{"formula": "Cu3 Mg2 O7 Y1", "sg": "Ima2, No. 46", "xc": "ML-r²SCAN", "elastic shear modulus [GPa]": 65}
{"formula": "ScRh on InAlAs2(110)", "xc": "ML-r²SCAN with HSE06 band edges", "remark": "this method failed a lab check", "electron barrier height [eV]": 0.4}
{"formula": "I4/mcm thallium indium ditelluride (100)/Fm-3m potassium telluride (110) junction", "xc": "ML-r²SCAN+rVV10 with HSE06 band edges", "E_v(TlInTe₂) - E_v(K₂Te) [eV]": 0.5}
{"formula": "Au3 Cr5 Sc1", "sg": "P6₃/mcm, No. 193", "case": "Sc–Au antisite pair, charge: 0", "xc": "ML-r²SCAN", "formation energy of a pair of neighbouring anti-site defects [eV]": 1.2}
{"formula": "amorphous 30.7Bi₂O₃–26.8Nb₂O₅–42.5HfO₂ (mol%)", "xc": "ML-r²SCAN", "remark": "a learned potential made the glass", "static relative permittivity ε_r": 24}
{"formula": "Co1 Ga3 V12", "sg": "Pmmm, No. 47", "xc": "ML-r²SCAN", "predicted band gap E_g [eV]": 0.0}
{"formula": "Ga2 N2 V3", "sg": "I4/mmm, No. 139", "xc": "ML-r²SCAN", "heat of formation [eV/atom]": -0.7}
{"formula": "amorphous W34H24La42 at 1.553 g/cm³", "xc": "ML-r²SCAN+rVV10", "remark": "a learned potential made the glass", "elastic modulus (E) [GPa]": 44}